{"compound": "ThBiTe", "space_group": "P4/nmm", "method": "ML-r2SCAN+rVV10", "ΔEf [eV/atom]": -1.05}
{"compound": "Ba4BiSbO", "space_group": "Cmcm", "method": "ML-r2SCAN meta-GGA", "ΔEf [eV/atom]": -1.74}
{"compound": "Bi7InS12", "space_group": "Pm", "method": "ML-r2SCAN+rVV10", "ΔEf [eV/atom]": -0.47}
{"compound": "Pr2CdSn4", "space_group": "Pnma", "method": "ML-r2SCAN meta-GGA", "ΔEf [eV/atom]": -0.58}
{"compound": "MnRuSi", "space_group": "I-4m2", "method": "ML-r2SCAN meta-GGA", "ΔEf [eV/atom]": -0.50}
{"compound": "CsRa2Sr4Ca2H5S6", "space_group": "I4/mmm", "method": "ML-r2SCAN0", "ΔEf [eV/atom]": -1.67}
{"compound": "Ba3Ir2O9", "space_group": "P63/mmc", "method": "ML-r2SCAN meta-GGA", "ΔEf [eV/atom]": -1.90}
{"compound": "CaNbGe", "space_group": "P4/nmm", "method": "ML-r2SCAN+rVV10", "ΔEf [eV/atom]": -0.56}
{"compound": "SrGe2O4(OH)2·2H2O", "space_group": "P21/c", "method": "ML-r2SCAN meta-GGA", "ΔEf [eV/atom]": -1.63}
{"compound": "CsAuHfTi3", "space_group": "P21/m", "method": "ML-r2SCAN+rVV10", "ΔEf [eV/atom]": -0.06}
{"compound": "In5Sb3", "space_group": "I4/mcm", "method": "ML-DFT (PBEsol)", "ΔEf [eV/atom]": -0.01}
{"compound": "Ta4Ni2Mo6C9", "space_group": "P1", "method": "ML-r2SCAN meta-GGA", "ΔEf [eV/atom]": -0.30}
{"compound": "BaSrFe4O7", "space_group": "Cc", "method": "ML-r2SCAN+U", "ΔEf [eV/atom]": -2.09}
{"compound": "Ge2AsSb6", "space_group": "C2/c", "method": "ML-r2SCAN+rVV10", "ΔEf [eV/atom]": 0.12}
{"compound": "Cu2PtSiS4", "space_group": "P63/m", "method": "ML-r2SCAN+rVV10", "ΔEf [eV/atom]": -0.43}
{"compound": "LiTiP2O6", "space_group": "P1", "method": "ML-r2SCAN+U", "ΔEf [eV/atom]": -2.59}